# A fitted model's guesses for known or invented materials

Task: estimate the ML-r²SCAN shifted to the HSE06 gap result for triclinic Er₂CuMo₄O₁₂ (#2).
Answer: ideal solar cell efficiency for a 0.5 μm thick absorber with direct absorption only 26 %

Task: estimate the ML-r²SCAN+rVV10 shifted to the HSE06 gap result for cubic Cs₂ThAt₆ (#225).
Answer: ideal solar cell efficiency for a 0.5 μm thick absorber with direct absorption only 1 %

Task: estimate the ML-r²SCAN+U shifted to the HSE06 gap result for triclinic NaV(CO₃)₂ (#2).
Answer: ideal solar cell efficiency for a 0.5 μm thick absorber with direct absorption only 1 %

Task: estimate the ML-r²SCAN+rVV10 shifted to the HSE06 gap result for monoclinic CsSnBr₂F (#11).
Answer: ideal solar cell efficiency for a 0.5 μm thick absorber with direct absorption only 1 %

Q: What does ML-r²SCAN+rVV10 shifted to the HSE06 gap give for BaSr3As2Cl2 (Cm)?
A: The ideal solar cell efficiency for a 0.5 μm thick absorber with direct absorption only is 22 %.

Q: What does ML-r²SCAN shifted to the HSE06 gap give for cubic Rb₂Sc₃CuSb₄F₃₀ (#225)?
A: The ideal solar cell efficiency for a 0.5 μm thick absorber with direct absorption only is 16 %.

Q: What does ML-r²SCAN+rVV10 shifted to the HSE06 gap give for trigonal SnSbSe₂I (#150)?
A: The ideal solar cell efficiency for a 0.5 μm thick absorber with direct absorption only is 26 %.

Task: estimate the ML-r²SCAN+U shifted to the HSE06 gap result for AcMnTaO6 (Cc).
Answer: ideal solar cell efficiency for a 0.5 μm thick absorber with direct absorption only 1 %

Task: estimate the ML-r²SCAN+rVV10 shifted to the HSE06 gap result for Pb3Sb2Te2S4 (R-3m).
Answer: ideal solar cell efficiency for a 0.5 μm thick absorber with direct absorption only 18 %

Q: What does ML-r²SCAN shifted to the HSE06 gap give for Sn5P4C4O26 (Cm)?
A: The ideal solar cell efficiency for a 0.5 μm thick absorber with direct absorption only is 0 %.

Q: What does ML-r²SCAN+rVV10 shifted to the HSE06 gap give for Cs2TaSeTe2 (C2/m)?
A: The ideal solar cell efficiency for a 0.5 μm thick absorber with direct absorption only is 17 %.

Q: What does ML-r²SCAN shifted to the HSE06 gap give for triclinic Bi₆NiO₄(PO₄)₄ (#2)?
A: The ideal solar cell efficiency for a 0.5 μm thick absorber with direct absorption only is 0 %.

Task: estimate the ML-r²SCAN+rVV10 shifted to the HSE06 gap result for tetragonal Fr₂NbOCl₅ (#107).
Answer: ideal solar cell efficiency for a 0.5 μm thick absorber with direct absorption only 0 %

Task: estimate the ML-r²SCAN+rVV10 shifted to the HSE06 gap result for monoclinic K₂CdRhBr₂F₆ (#11).
Answer: ideal solar cell efficiency for a 0.5 μm thick absorber with direct absorption only 21 %

Q: What does ML-r²SCAN+rVV10 shifted to the HSE06 gap give for rhombohedral Li₂CaHgCl₆ (#146)?
A: The ideal solar cell efficiency for a 0.5 μm thick absorber with direct absorption only is 0 %.

Q: What does ML-r²SCAN shifted to the HSE06 gap give for orthorhombic RaCa₂ZnO₄ (#63)?
A: The ideal solar cell efficiency for a 0.5 μm thick absorber with direct absorption only is 0 %.

Q: What does ML-r²SCAN shifted to the HSE06 gap give for monoclinic BaAg₈S₅ (#11)?
A: The ideal solar cell efficiency for a 0.5 μm thick absorber with direct absorption only is 27 %.

Task: estimate the ML-r²SCAN shifted to the HSE06 gap result for monoclinic TlCo₂Cr₃S₈ (#12).
Answer: ideal solar cell efficiency for a 0.5 μm thick absorber with direct absorption only 24 %

Q: What does ML-r²SCAN+U shifted to the HSE06 gap give for monoclinic Na₃GaCr₂O₆ (#12)?
A: The ideal solar cell efficiency for a 0.5 μm thick absorber with direct absorption only is 0 %.

Task: estimate the ML-r²SCAN shifted to the HSE06 gap result for AuVSe2 (P63/mmc).
Answer: ideal solar cell efficiency for a 0.5 μm thick absorber with direct absorption only 21 %

Q: What does ML-r²SCAN shifted to the HSE06 gap give for rhombohedral LiYSe₂ (#166)?
A: The ideal solar cell efficiency for a 0.5 μm thick absorber with direct absorption only is 0 %.

Q: What does ML-r²SCAN shifted to the HSE06 gap give for trigonal Sr₃Ga₃NbSi₂O₁₄ (#150)?
A: The ideal solar cell efficiency for a 0.5 μm thick absorber with direct absorption only is 0 %.

Task: estimate the ML-r²SCAN+rVV10 shifted to the HSE06 gap result for KPb2PuCl8 (P2/m).
Answer: ideal solar cell efficiency for a 0.5 μm thick absorber with direct absorption only 0 %

Q: What does ML-r²SCAN shifted to the HSE06 gap give for In5GaS7 (P21/m)?
A: The ideal solar cell efficiency for a 0.5 μm thick absorber with direct absorption only is 20 %.